Estimates only: a machine-learned model predicted what each named method would give, and no value below is a calculation or measurement. Some random noise has been added.

Using ML-predicted HSE, we find that the binding energy (positive if they attract) (between neutral defects) for a defect pair of an oxygen interstitial and tungsten on the cadmium site in cubic CdTe is 3.42 eV.
Within the ML-predicted HSE approximation, the pairing energy for neutral defects (positive means attraction) for the $\mathrm{Sr_{Al}}$-$\mathrm{Te_{O}}$ complex in alpha-aluminum(III) oxide (R-3c, #167) takes the value 1.3 eV.
For a molybdenum substitutional on boron neighboring interstitial silver (Mo_B–Ag_i) in c-BN, the binding energy (positive if they attract) (between neutral defects) expected from ML-predicted HSE is about 1.5 eV.
ML-predicted HSE predicts the binding energy E<sub>b</sub> (positive means attraction) for neutral pair from neutral constituents for N on Ge's site next to interstitial Ag in diamond-cubic Ge (Fd-3m) to be about 0.91 eV.
For a single nitrogen interstitial at the interface between BaGe and Si (111) (remark: an idealized interface), the interfacial dopant segregation energy at the ML-predicted r²SCAN level of theory is about -1.8 eV.
Note that the ML-predicted r²SCAN relaxed separation work for the interface between Ni (111) and TiO2 (101) (rutile structure) containing 1.1e15 oxygen atoms per square centimetre (remark: not checked against measurements) is 0.2 J m-2.
Note that the ML-predicted r2SCAN+rVV10 relaxed work of separation (cost per unit area of detaching the film, with the impurity on the more favourable face) for the Ag (001)/MgF2 (100) (rutile structure) boundary decorated with 1.3e15 oxygen atoms per square centimetre (remark: this method failed a lab check: a work of adhesion's change between two substrates) is about 0.5 J m-2.
